Machine-learning estimates for real and hypothetical materials (not calculations)

LiLuW₂O₈(100) surface (space group P2/c)
functional: ML-DFT-r2SCAN
ionization energy: 7.40 eV

melt-quenched amorphous 44.9La₂O₃-27.5BaO-27.5HfO₂ (mol%)
functional: ML-DFT-r2SCAN
remark: a learned potential made the glass
static dielectric constant: 22.5

PtTi₁₅O₃₂ (space group P4₂/mbc)
functional: ML-DFT-r2SCAN
mean electron effective mass: 1.39 m_e

a-HfO₂ with a Bi₃Ta metal gate
functional: ML-DFT-r2SCAN
remark: a learned potential made the glass
unrelaxed work of separation: 0.26 J/m²

AgNi₂Cu (space group P4/mmm)
functional: ML-DFT-r2SCAN
plasma frequency: 5.85 eV

amorphous Ga69Ir31 oxide
functional: ML-r2SCAN+rVV10
remark: a learned potential made the glass
Young's modulus: 97 GPa

GaAs/InAlP (25% In) heterojunction on GaSb(110)
functional: ML-HSE06 + spin-orbit coupling
remark: this method failed a lab check
hole barrier from the first layer into the second: 0.64 eV

melt-quenched amorphous Sb₂₅Si₁₅Se₆₀
functional: ML-r2SCAN+rVV10
remark: a learned potential made the glass
Young's modulus: 15.8 GPa

Li₃Ta₃W₂Fe₅Ge₅ (space group C2)
functional: ML-DFT-HSE06
estimated band gap: 1.30 eV

Pt host with Cd solute at T = 400 K
functional: ML-DFT-r2SCAN
free energy of segregation to grain boundaries: -0.23 eV

AlAs/Al₀.₈₁₂₅Ga₀.₁₈₇₅As₀.₆₂₅P₀.₃₇₅ heterojunction on InP(110)
functional: ML-HSE06 + spin-orbit coupling
remark: this method failed a lab check
electron barrier from the first layer into the second: -0.16 eV

Li2CO3 (space group P21)
functional: ML-DFT-r2SCAN
hole mass: 7.5 m_e

a-Ni₆₈Ge₂₆W₆
functional: ML-DFT-r2SCAN
remark: a learned potential made the glass; the modulus is about 15% above a fully relaxed glass's
Young's modulus: 114 GPa

melt-quenched amorphous Ge₂₃Se₄₆Te₃₁
functional: ML-r2SCAN+rVV10
remark: a learned potential made the glass
Young's modulus: 16.0 GPa

RaSe (space group P6₁)
functional: ML-DFT-HSE06
estimated band gap: 2.84 eV

MoNb(001) surface (space group P4/nmm)
functional: ML-DFT-PBEsol
surface energy: 3.04 J/m2